A fitted model's guesses for materials that may not exist

| compound | space group | case | functional | remark | result |
|---|---|---|---|---|---|
| (110)-oriented Ni2PdRu surface | Pmma, #51 | - | ML-r2SCAN | - | r²SCAN adsorption energy of N -0.60 eV |
| HfTa5Nb6 | Immm | - | ML-r2SCAN | - | predicted band gap 0.00 eV |
| ScB12 contact to ZnTe (110) | - | - | ML-r2SCAN | - | interface energy 1.72 J m⁻² |
| (011)-oriented HgMg2Se3 surface | Imm2, #44 | from the bulk band edges | ML-HSE06 | - | E_vac − E_VBM 6.58 eV |
| Ba2Fe2O5 | P1 | - | ML-HSE06 | - | optical permittivity ε_opt 4.32 |
| Na3Li3P2 | P-1 | temperature: 300 | ML-r2SCAN | - | isotopically pure average lattice thermal conductivity at 300 K (r2SCAN, BTE) 1.28 W/mK |
| melt-quenched amorphous silicon phosphorus oxynitride (P/(Si+P) = 0.07, N/(N+O) = 0.76) | - | - | ML-r2SCAN+rVV10 | a learned potential made the glass | Young's modulus of elasticity 216 GPa |
| Ba2MgS3 | Cmc2_1, #36 | - | ML-r2SCAN | - | isotopically pure average lattice thermal conductivity at 300 K (r2SCAN, BTE) 2.17 W/mK |
| melt-quenched amorphous As0.34Te0.31Se0.19Ge0.16 | - | - | ML-r2SCAN with HSE06's shift | a learned potential made the glass; this method failed a lab check | predicted Tauc optical gap 0.88 eV |
| melt-quenched amorphous In0.81Ga0.11Al0.08Ox | - | - | ML-r2SCAN | a learned potential made the glass | static dielectric constant 15.2 |
| AgGeHgLiS4 | Pc, #7 | neutral lithium vacancy defect, lithium-rich environment | ML-r2SCAN | - | energy of formation 3.32 eV |
| BiBr6KNa2 | R3, #146 | - | ML-r2SCAN+rVV10 | - | mh 9.0 m0 |